Surrogate-model predictions

At the surrogate r2SCAN+rVV10 level, cubic La(111) covered by tetragonal Mo2B(101) shows a work of separation per unit area of 3.32 J m⁻².

At the surrogate r2SCAN+rVV10 level, I4/mcm SrS2(112) on F-43m BAs(110) shows a work of separation per unit area of 0.81 J m⁻².

According to surrogate r2SCAN+rVV10, rhombohedral InGaZnO4(11-20) covered by cubic Co2FeSi(110) (remark: this method failed a lab check: work of separation) has a work of separation per unit area of 2.05 J m⁻².

According to surrogate r2SCAN+rVV10, tetragonal Ni2B(101) covered by cubic Au(100) has a work of separation per unit area of 2.97 J m⁻².

At the surrogate r2SCAN+rVV10 level, cubic K2Te(111) covered by rhombohedral PtCoO2(0001) (remark: this method failed a lab check: work of separation) shows a work of separation per unit area of 1.8 J m⁻².

At the surrogate r2SCAN+rVV10 level, Ta(110) on a Ta-terminated Ta2AlC(0001) substrate (remark: this method has passed no lab check, and failed one on pairs that react) shows an interface separation energy of 5.68 J m⁻².

At the surrogate r2SCAN+rVV10 level, Y(0001) on a B-terminated MoB2(0001) substrate (remark: this method has passed no lab check, and failed one on pairs that react) shows an interface separation energy of 4.48 J m⁻².

At the surrogate r2SCAN+rVV10 level, Fm-3m YSe(100) on Pca21 CoAsS(100) (remark: this method failed a lab check: work of separation) shows a work of separation per unit area of 2.06 J m⁻².

At the surrogate r2SCAN+rVV10 level, cubic GeTe(111) covered by rhombohedral RbLaO2(0001) shows a work of separation per unit area of 0.34 J m⁻².

According to surrogate r2SCAN+rVV10, cubic V3Sb(100) covered by orthorhombic ZrSi2(021) has a work of separation per unit area of 3.16 J m⁻².

According to surrogate r2SCAN+rVV10, cubic AlAs(110) covered by cubic NbO(100) (remark: this method failed a lab check: work of separation) has a work of separation per unit area of 2.03 J m⁻².

At the surrogate r2SCAN+rVV10 level, Fm-3m NbC(100) on P-3m1 BaMg2As2(10-11) (remark: this method failed a lab check: work of separation) shows a work of separation per unit area of 0.72 J m⁻².